Estimates for ideal, clean interfaces

Within ML-predicted r²SCAN+rVV10, cubic Rb2O (100) covered by orthorhombic TiSi (210) (remark: this method failed a lab check: work of separation) is found to have a work of interfacial separation of 0.5 J m-2.
cubic Pd3Sn (110) covered by tetragonal FePt (101) was studied in ML-predicted r²SCAN+rVV10, where its work of interfacial separation equals 2.9 J m-2.
Within ML-predicted r²SCAN+rVV10, tetragonal AgGaSe2 (110) covered by face-centered cubic Ag (100) (remark: this method failed a lab check: work of separation) is found to have a work of interfacial separation of 1 J m-2.
Within ML-predicted r²SCAN+rVV10, the rhombohedral MoB2-type MoB2 (10−14)–CuPd (110) interface (remark: this method has passed no lab check, and failed one on pairs that react) is found to have a work of separation (WoS) of 3.4 J m-2.
Within ML-predicted r²SCAN+rVV10, antifluorite K2Te (110) covered by cubic LiI (110) is found to have a work of interfacial separation of 0.5 J m-2.
Within ML-predicted r²SCAN+rVV10, P63/mcm Sc5Ge3(10-10) on F-43m VFeSb(110) (remark: this method failed a lab check: work of separation) is found to have a work of interfacial separation of 3 J m-2.
Within ML-predicted r²SCAN+rVV10, tetragonal Cs2HgO2 (101) covered by face-centered cubic Pb (100) (remark: this method failed a lab check: work of separation) is found to have a work of interfacial separation of 0.4 J m-2.
Within ML-predicted r²SCAN+rVV10, cubic SrO (100) covered by monoclinic ScTaO4 (110) is found to have a work of interfacial separation of 1 J m-2.
trigonal Li2CeP2 (10-11) covered by hexagonal Be (0001) was studied in ML-predicted r²SCAN+rVV10 (remark: this method failed a lab check: work of separation), where its work of interfacial separation equals 1.3 J m-2.
Within ML-predicted r²SCAN+rVV10, Pnma NiSi(111) on Fm-3m Ni(110) is found to have a work of interfacial separation of 4.7 J m-2.
cubic TbHg (100) covered by cubic TiC (100) was studied in ML-predicted r²SCAN+rVV10, where its work of interfacial separation equals 2.6 J m-2.
the anti-CdI2-type Nb2C (0001)–Sb (0001) interface was studied in ML-predicted r²SCAN+rVV10 (remark: this method has passed no lab check, and failed one on pairs that react), where its work of separation (WoS) equals 2.2 J m-2.
body-centered cubic Li (110) covered by hexagonal WB2 (10-12) was studied in ML-predicted r²SCAN+rVV10, where its work of interfacial separation equals 2.8 J m-2.
Within ML-predicted r²SCAN+rVV10, P4/mbm Nb3B2(100) on C2/m ZnV2O6(001) (remark: this method failed a lab check: work of separation) is found to have a work of interfacial separation of 2.3 J m-2.
cubic Ge (100) covered by tetragonal ZrS (001) was studied in ML-predicted r²SCAN+rVV10 (remark: this method failed a lab check: work of separation), where its work of interfacial separation equals 0.9 J m-2.
orthorhombic Ag2SeO4 (011) covered by orthorhombic Zn2SnO4 (010) [spinel (110)] was studied in ML-predicted r²SCAN+rVV10, where its work of interfacial separation equals 1.3 J m-2.
Within ML-predicted r²SCAN+rVV10, P3121 BaZnO2(0001) on P63/mmc InSe(0001) is found to have a work of interfacial separation of 0.3 J m-2.
hexagonal BeO (0001)A covered by trigonal Mg4Ta2O9 (0001) was studied in ML-predicted r²SCAN+rVV10, where its work of interfacial separation equals 2.7 J m-2.
I41md TaP(001) on P4/mmm FePt(001) was studied in ML-predicted r²SCAN+rVV10, where its work of interfacial separation equals 4.8 J m-2.
tetragonal CuInSe2 (103) covered by tetragonal BaTiO3 (110) was studied in ML-predicted r²SCAN+rVV10, where its work of interfacial separation equals 0.7 J m-2.
Within ML-predicted r²SCAN+rVV10, cubic Laves phase HfMo2 (100) covered by tetragonal Zr3Si (100) is found to have a work of interfacial separation of 4.5 J m-2.
P63/mmc AuSn(0001) on P63/mmc Cr2AlC(0001) was studied in ML-predicted r²SCAN+rVV10, where its work of interfacial separation equals 3.3 J m-2.
P6/mmm SrPd5(0001) on P6/mmm YGa2(0001) was studied in ML-predicted r²SCAN+rVV10, where its work of interfacial separation equals 4 J m-2.
Within ML-predicted r²SCAN+rVV10, tetragonal AgAlSe2 (110) covered by face-centered cubic Pd (111) (remark: this method failed a lab check: work of separation) is found to have a work of interfacial separation of 1.8 J m-2.
orthorhombic Pd3S (110) covered by cubic NbN (100) was studied in ML-predicted r²SCAN+rVV10, where its work of interfacial separation equals 1.9 J m-2.
P6/mmm HfB2(10-11) on Fm-3m Rh(100) was studied in ML-predicted r²SCAN+rVV10, where its work of interfacial separation equals 5 J m-2.
half-Heusler TmNiSb (110) covered by trigonal Ta2C (01-11) was studied in ML-predicted r²SCAN+rVV10 (remark: this method failed a lab check: work of separation), where its work of interfacial separation equals 2.7 J m-2.
Fm-3m NiSi2(110) on Cmcm NiB(111) was studied in ML-predicted r²SCAN+rVV10, where its work of interfacial separation equals 2.6 J m-2.
Within ML-predicted r²SCAN+rVV10, Na(110) on TaN(110) (rock salt structure) (remark: this method has passed no lab check, and failed one on pairs that react) is found to have a work of separation (WoS) of 1.8 J m-2.
Within ML-predicted r²SCAN+rVV10, rhombohedral Ge4As2Te7 (0001) covered by trigonal SnS2 (0001) is found to have a work of interfacial separation of 0.3 J m-2.
Within ML-predicted r²SCAN+rVV10, I4/mmm CsAuCl3(112) on Pnma Sr3SiO(100) is found to have a work of interfacial separation of 1.9 J m-2.
hexagonal Tc (10-11) covered by cubic CoSi2 (110) was studied in ML-predicted r²SCAN+rVV10, where its work of interfacial separation equals 4.7 J m-2.